Rough figures, taken from calculations and perturbed at random

α-quartz SiO2 [P3221], nearest-neighbour pair of the Ge_Si substitutional defect and a single Ge atom replacing Si; approximate HSE06; binding energy with the Fermi level at mid-gap: 0.29 eV
HfO2 [Pca21], vacancy left by a missing O atom directly beside Sc at a site normally held by Hf; approximate HSE06; binding energy (positive if they attract) (between neutral defects): 3.71 eV
β-Ga2O3, Mg_Ga-N_O complex; approximate HSE06; pair binding energy at total charge 0: 0.28 eV